Estimates for ideal, clean interfaces

Q: What does ML-estimated r2SCAN+rVV10 give for I4/mcm V5Si3(101) on R-3m Ti5Al2C3(0001)?
A: The interfacial work of separation is 4.3 J m-2.